Neural-network predictions for materials that may not exist

YPdSbO6 (P-31c, trigonal), (10-12) surface, from the bulk band edges
functional: ML-DFT (r2SCAN)
VBM depth below vacuum: 7.3 eV

AlPO4 (I-4, tetragonal), (100) surface, from the bulk band edges
functional: ML-hybrid DFT (HSE06)
VBM depth below vacuum: 11.3 eV

orthorhombic antiperovskite Ba3SiO, (100) surface, from the bulk band edges
functional: ML-r2SCAN+rVV10
VBM depth below vacuum: 1.8 eV

AcBiTe3 (C2/m, monoclinic), (111) surface, from the bulk band edges
functional: ML-hybrid DFT (HSE06)
VBM depth below vacuum: 5.3 eV

12R-Cs2NaCrF6, (10-11) surface, from the bulk band edges
functional: ML-r2SCAN+U
VBM depth below vacuum: 4.8 eV

C13H15F5OZn (P-1, triclinic), (001) surface, from the bulk band edges
functional: ML-hybrid DFT (HSE06)
VBM depth below vacuum: 6.5 eV

CdGaSbS (Pca21, orthorhombic), (010) surface, from the bulk band edges
functional: ML-r2SCAN+rVV10
VBM depth below vacuum: 4.9 eV

Rb5SnP3 (P21/c), (010) surface, from the bulk band edges
functional: ML-r2SCAN+rVV10
VBM depth below vacuum: 2.2 eV

Ni2SiO4 (Fd-3m, cubic), (311) surface, from the bulk band edges
functional: ML-hybrid DFT (HSE06)
VBM depth below vacuum: 7.8 eV

LaTiTa3O11 (C2, monoclinic), (22-1) surface, from the bulk band edges
functional: ML-DFT (r2SCAN)
VBM depth below vacuum: 7.5 eV

CeGaOSe2 (Pbcm), (010) surface, from the bulk band edges
functional: ML-DFT (r2SCAN)
VBM depth below vacuum: 4.9 eV

Sr2Fe2OSe2F2 (I4/mmm), (001) surface, from the bulk band edges
functional: ML-DFT (r2SCAN)
VBM depth below vacuum: 5.1 eV